Learned estimates of DFT results for possibly hypothetical materials:

amorphous Cu46Al54; ML-r²SCAN (remark: a learned potential made the glass; the modulus is about 15% above a fully relaxed glass's); Young's modulus (Y) 112 GPa
Ge0.54Sn0.46O2 glass; ML-r2SCAN+rVV10 (remark: a learned potential made the glass); Young's modulus (Y) 81 GPa
W0.16Se0.84 glass; ML-r2SCAN+rVV10 (remark: a learned potential made the glass); Young's modulus (Y) 17 GPa
amorphous Ca63Si37 oxide; ML-r2SCAN+rVV10 (remark: a learned potential made the glass); Young's modulus (Y) 74 GPa
amorphous Sn13Ge6Se81; ML-r2SCAN+rVV10 (remark: a learned potential made the glass); Young's modulus (Y) 15 GPa
amorphous Ge24Sb25Te51; ML-r2SCAN+rVV10 (remark: a learned potential made the glass); Young's modulus (Y) 24 GPa
La0.35Ta0.31Sr0.19Ti0.15O1.79 glass; ML-r2SCAN+rVV10 (remark: a learned potential made the glass); Young's modulus (Y) 79 GPa
Al0.52Si0.48O1.74 glass; ML-r2SCAN+rVV10 (remark: a learned potential made the glass); Young's modulus (Y) 95 GPa